Estimates, from a fitted model

ML-estimated band gap [eV]:
GdO2: 5.00
Bi0.6Sb0.4SiC2: 1.24
ZnLaCsSe3: 2.82
ISTl: 2.00
Ho0.06Nd0.94CoO2.985: 0.97
KBe2BS3F2: 5.43
CrFeMg2O6: 1.35
Al1.85Ga0.15FeSe4: 1.82
WS0.36Se1.64: 1.75
Al1.2Sb0.8Se0.3: 1.66
Ca0.3624Ba1.4496H2.618Br: 3.16
In0.95Ga0.05N: 1.01
Sm1.6Yb0.4Si2O7: 3.97
Rb4GeP3.92As0.08Se12: 2.00
Rb2WBr4.2O1.8: 2.50
Na2GePbSe4: 1.74
W4Zn5Br2O12: 2.79
Ag8SiSe6: 1.09
tetragonal Li2Sr0.2Be0.8SnS4 [I-42m]: 2.96
CsKPHO3: 6.75
Cu3NbS3.7Se0.3: 2.51
Ba0.95Sr0.05Te: 3.24
Gd2Ge7O6: 1.17
CuZnHfS4: 1.37